Surrogate-model predictions for known or invented materials.

According to ML-r2SCAN, LuZn5As3 (P4/mmm) has a DOS(EF) of 0.162 per eV per atom.

According to ML-r2SCAN, hexagonal Al3PdIr2Sc3 (No. 189) has a DOS(EF) of 0.603 per eV per atom.

According to ML-r2SCAN, orthorhombic In8Co2Pt (No. 44) has a DOS(EF) of 0.412 per eV per atom.

At the ML-r2SCAN level, orthorhombic GaMg2Sr (No. 71) shows a DOS(EF) of 0.439 per eV per atom.

According to ML-r2SCAN, monoclinic Y2TiB2Ru6Rh3 (No. 6) has a DOS(EF) of 0.73 per eV per atom.

According to ML-r2SCAN, Cr4PtN (C2/c) has a DOS(EF) of 0.505 per eV per atom.

According to ML-r2SCAN, cubic GaHf4Ge (No. 200) has a DOS(EF) of 0.78 per eV per atom.

At the ML-r2SCAN level, hexagonal Sr6As2Pd6S (No. 186) shows a DOS(EF) of 0.239 per eV per atom.

According to ML-r2SCAN, SmCo2Si2 (C2/m) has a DOS(EF) of 0.467 per eV per atom.

According to ML-r2SCAN, orthorhombic Ni10YSr (No. 47) has a DOS(EF) of 0.77 per eV per atom.

According to ML-r2SCAN, tetragonal IrSr2SbC (No. 123) has a DOS(EF) of 0.400 per eV per atom.

At the ML-r2SCAN level, tetragonal WZr2N2 (No. 129) shows a DOS(EF) of 0.266 per eV per atom.

According to ML-r2SCAN, tetragonal In2Zn3AlTi12N6 (No. 107) has a DOS(EF) of 0.415 per eV per atom.

According to ML-r2SCAN, orthorhombic NiMoW (No. 70) has a DOS(EF) of 0.78 per eV per atom.

According to ML-r2SCAN, SrMgPdCu (Amm2) has a DOS(EF) of 0.402 per eV per atom.

According to ML-r2SCAN, monoclinic AuLa2Si2 (No. 12) has a DOS(EF) of 0.462 per eV per atom.